Surrogate-model predictions (not calculations):

Q: What does ML-r2SCAN+rVV10 give for ZnBaScON glass (19.4 at.% Zn, 17.9 at.% Ba, 12.4 at.% Sc, 38.7 at.% O and 11.6 at.% N) (remark: a learned potential made the glass)?
A: The density is 5.14 g/cm³.